Estimated by a model fitted to DFT

When the Be–K complex ($\mathrm{Be_{Si}}$–$\mathrm{K_{i}}$) in 4H-SiC (P6$_3$mc, No. 186) is calculated with ML-estimated DFT-HSE06 (remark: shallow levels aren't counted), the acceptor ionization energy (0/-1) is 0.61 eV.
We ran ML-estimated DFT-HSE06 on the Ba–W complex ($\mathrm{Ba_{Sn}}$–$\mathrm{W_{Sn}}$) in rutile SnO$_2$ (remark: shallow levels aren't counted) and found that its double donor level (+2/+1) above E$_v$ is 0.28 eV.
We ran estimated DFT-HSE06 on a complex of a C substitutional and a vanadium interstitial in c-Si (remark: shallow levels aren't counted) and found that its donor level (+1/0) above E$_v$ is 0.79 eV.
We ran ML-DFT-HSE06 on Sc on Zr's site next to a vacancy of Zr in monoclinic ZrO2 (P21/c) (remark: shallow levels aren't counted) and found that its transition level (-3/-5) above E$_v$ is 2.26 eV.
We ran ML-DFT-HSE06 on the Ga–Si complex ($\mathrm{Ga_{Zr}}$–$\mathrm{Si_{Zr}}$) in HfZrO$_4$ (Pc, No. 7) (alloy in an ordered configuration) (remark: shallow levels aren't counted) and found that its donor level (+1/0) above E$_v$ is 0.78 eV.
We ran ML-estimated DFT-HSE06 on the Sn–Ta complex ($\mathrm{Sn_{Al}}$–$\mathrm{Ta_{La}}$) in rhombohedral LaAlO$_3$ (R$\bar{3}$c, No. 167) (remark: shallow levels aren't counted) and found that its triple donor level (+3/+2) above E$_v$ is 3.83 eV.
When S on N's site next to Zr on B's site in BN (F-43m) is calculated with ML-DFT-HSE06 (remark: shallow levels aren't counted), the donor level (+1/0) above E$_v$ is 3.94 eV.
We ran ML-DFT-HSE06 on the Cu–H complex ($\mathrm{Cu_{Al}}$–$\mathrm{H_{i}}$) in α-Al$_2$O$_3$ (R$\bar{3}$c, No. 167) (remark: shallow levels aren't counted) and found that its donor level (+1/0) above E$_v$ is 1.08 eV.
When the B–Co complex ($\mathrm{B_{In}}$–$\mathrm{Co_{i}}$) in bixbyite In$_2$O$_3$ (Ia$\bar{3}$, No. 206) is calculated with ML-estimated DFT-HSE06 (remark: shallow levels aren't counted), the double donor level (+2/+1) above E$_v$ is 2.09 eV.
We ran ML-estimated DFT-HSE06 on the As–Ba complex ($\mathrm{As_{O}}$–$\mathrm{Ba_{Sc}}$) in cubic Sc$_2$O$_3$ (Ia$\bar{3}$, No. 206) (remark: shallow levels aren't counted) and found that its acceptor ionization energy (0/-1) is 3.13 eV.
When interstitial Li next to interstitial N in wurtzite GaN (P63mc) is calculated with estimated DFT-HSE06 (remark: shallow levels aren't counted), the double donor level (+2/+1) above E$_v$ is 1.11 eV.
When Lu on Hf's site next to a vacancy of Hf in monoclinic HfO2 (P21/c) is calculated with ML-predicted DFT-HSE06 (remark: shallow levels aren't counted), the acceptor ionization energy (0/-1) is 1.1 eV.
When Na on Ga's site next to interstitial As in zinc-blende GaAs (F-43m) is calculated with estimated DFT-HSE06 (remark: shallow levels aren't counted), the donor level (+1/0) above E$_v$ is 0.28 eV.
When the Ta–Ta complex ($\mathrm{Ta_{Cu}}$–$\mathrm{Ta_{Cu}}$) in cuprite Cu$_2$O is calculated with estimated DFT-HSE06 (remark: shallow levels aren't counted), the transition level (+4/+3) above E$_v$ is 0.2 eV.
When the Li–Nb complex ($\mathrm{Li_{In}}$–$\mathrm{Nb_{In}}$) in InGaZnO$_4$ (P2/m, No. 10) (alloy in an ordered configuration) is calculated with estimated DFT-HSE06 (remark: shallow levels aren't counted), the donor level (+1/0) above E$_v$ is 0.47 eV.
We ran ML-DFT-HSE06 on the Li–Ta complex ($\mathrm{Li_{Ga}}$–$\mathrm{Ta_{Ga}}$) in beta-Ga$_2$O$_3$ (remark: shallow levels aren't counted) and found that its donor level (+1/0) above E$_v$ is 0.91 eV.
We ran surrogate DFT-HSE06 on F on O's site next to interstitial Li in α-quartz SiO2 (P3221) (remark: shallow levels aren't counted) and found that its transition level (0/-2) above E$_v$ is 7.66 eV.
When the F–Ti complex ($\mathrm{F_{O}}$–$\mathrm{Ti_{Zn}}$) in zincite (ZnO) is calculated with ML-DFT-HSE06 (remark: shallow levels aren't counted), the triple donor level (+3/+2) above E$_v$ is 1.77 eV.